Rough figures, taken from calculations and perturbed at random

At the approximate HSE06 level, O on C's site next to a vacancy of C in C [Fd-3m] shows a binding energy (positive if they attract) (Fermi level at the valence band's top) of 4.12 eV.

At the approximate HSE06 level, Si in place of one B atom paired with the B vacancy in h-BN [P63/mmc] (remark: Si_B–v_B(+1) has rearranged away from the named sites; v_B can rearrange into a lower defect) shows a complex binding energy with E_F at the valence band's top of 1.99 eV.